Estimated by a model fitted to DFT

| crystal | symmetry | case | theory | result |
|---|---|---|---|---|
| diamond | - | Te in interstitial configuration in the 0 charge state | ML-estimated r2SCAN | migration enthalpy 5.35 eV |
| GaN | P63mc | vacancy-mediated Cl diffusion, wurtzite, on N's site, paired with a vacancy of N, charge +3 | ML-HSE06 | migration barrier 4.04 eV |
| GaAs | F-43m | S in interstitial configuration with charge -2, zinc-blende | ML-r2SCAN | kinetic barrier to long-range diffusion 1.06 eV |
| Si | Fd-3m | Co migration by the interstitial mechanism, diamond-cubic, charge +2 | estimated r2SCAN | migration barrier 0.63 eV |
| SiC | - | +1 state of Si-site Co with an adjacent Si vacancy, 4H | ML-predicted r2SCAN | energy barrier for diffusion (excluding formation) 5.14 eV |
| LaAlO3 | - | +2 state of Pd_int, rhombohedral | ML-estimated r2SCAN | energy barrier for diffusion (excluding formation) 2.34 eV |
| YF3 | Pnma | Bi(i)(+3), orthorhombic | ML-estimated r2SCAN | migration barrier 1.65 eV |
| SiGe | F-43m | vanadium migration by the interstitial mechanism, ordered zinc-blende, charge +2 | estimated r2SCAN | migration barrier 1.44 eV |
| Y2O3 | - | Ar on interstitial sites with charge 0, bixbyite | ML-estimated r2SCAN | activation energy for migration 1.31 eV |
| Cu2O | - | B on interstitial sites carrying total charge +3, cuprite | ML-r2SCAN | migration enthalpy 0.77 eV |
| WSe2 | P63/mmc | Fe migration by the interstitial mechanism, bulk 2H, charge +1 | surrogate r2SCAN | energy barrier for diffusion (excluding formation) 0.84 eV |
| ZrO2 | P21/c | I_O–V_O pair with charge +1, monoclinic | ML-predicted HSE06 | energy barrier for diffusion (excluding formation) 2.93 eV |
| zinc-blende ZnTe | - | Ge(i)^+4 | surrogate r2SCAN | migration energy 1.36 eV |
| Si2N2O | Cmc21 | Se migration by the vacancy mechanism, orthorhombic, on N's site, paired with a vacancy of N, charge +2 | ML-predicted r2SCAN | diffusion barrier 4.33 eV |
| SnO2 | P42/mnm | C migration by the vacancy mechanism, rutile, on Sn's site, paired with a vacancy of Sn, charge -4 | ML-HSE06 | migration barrier 2.46 eV |
| InGaZnO4 | P2/m | migration of interstitial Si, ordered crystalline, charge +2 | ML-estimated HSE06 | migration barrier 1.36 eV |